formula; functional; remark; work of separation [J/m²]
cubic zinc sulfide (110) covered by tetragonal hafnium dihydride (101); ML-r2SCAN+rVV10; this method failed a lab check; 1.1
hexagonal gallium(II) sulfide (0001) covered by tetragonal dicobalt boride (101); ML-r2SCAN+rVV10; this method failed a lab check; 0.8
hexagonal gallium(II) sulfide (0001) covered by cubic strontium sulfide (100); ML-r2SCAN+rVV10; this method failed a lab check; 0.3
tetragonal copper indium diselenide (110) covered by cubic TiW(100) [bcc (100)]; ML-r2SCAN+rVV10; this method failed a lab check; 2.6
cubic calcium fluoride (110) covered by tetragonal tellurium dioxide (101); ML-r2SCAN+rVV10; this method failed a lab check; 0.6
cubic copper(111) covered by monoclinic magnesium metagermanate (110), coincidence cell 2; ML-r2SCAN+rVV10; this method failed a lab check; 1.1
tungsten(100) (Im-3m) covered by tungsten(110) (Im-3m); ML-r2SCAN+rVV10; this method failed a lab check; 6.2
cubic molybdenum(110) covered by silicon carbide (110) (F-43m); ML-r2SCAN+rVV10; this method failed a lab check; 4.6
tetragonal tellurium dioxide (110) covered by cubic germanium(111), coincidence cell 3; ML-r2SCAN+rVV10; this method failed a lab check; 1.1
cubic cobalt monosilicide (110) covered by cubic silver(110); ML-r2SCAN+rVV10; this method failed a lab check; 2.3
tetragonal copper indium sulfide (110) covered by orthorhombic zinc orthostannate (010) [spinel (110)]; ML-r2SCAN+rVV10; this method failed a lab check; 1.5
monoclinic hafnium trisulfide (001) covered by silicon carbide (110) (F-43m), coincidence cell 2; ML-r2SCAN+rVV10; this method failed a lab check; 0.6
Fd-3m C(110) on I41md NbAs(101); ML-r2SCAN+rVV10; this method failed a lab check; 3.4
tetragonal molybdenum disilicide (101) covered by hexagonal yttrium indium oxide (11-20); ML-r2SCAN+rVV10; this method failed a lab check; 1.8
Fd-3m Si(100) on P-3m1 Ti2O(01-11); ML-r2SCAN+rVV10; this method failed a lab check; 2.8
rhombohedral RbNdO2(0001) covered by hexagonal vanadium aluminum carbide (0001); ML-r2SCAN+rVV10; this method failed a lab check; 0.4
cubic boron phosphide (110) covered by orthorhombic BiCuS2(001); ML-r2SCAN+rVV10; this method failed a lab check; 1.0
I4/mmm In(101) on Pmmn Cu3Al(100); ML-r2SCAN+rVV10; this method failed a lab check; 1.8
cubic strontium(110) covered by orthorhombic Y4C5(100); ML-r2SCAN+rVV10; this method failed a lab check; 1.2
cubic iridium triantimonide (110) covered by tetragonal NbPd3(001); ML-r2SCAN+rVV10; this method failed a lab check; 3.0
cubic Co2MnGe(100) covered by cubic palladium(111); ML-r2SCAN+rVV10; this method failed a lab check; 4.6
monoclinic yttrium orthosilicate (10-1) covered by tetragonal Hf5Te4(110); ML-r2SCAN+rVV10; this method failed a lab check; 0.9
tetragonal pentaniobium trisilicide (101) covered by cubic lithium(110); ML-r2SCAN+rVV10; this method failed a lab check; 2.1
tetragonal barium titanate (100) covered by hexagonal vanadium aluminum carbide (0001); ML-r2SCAN+rVV10; this method failed a lab check; 3.1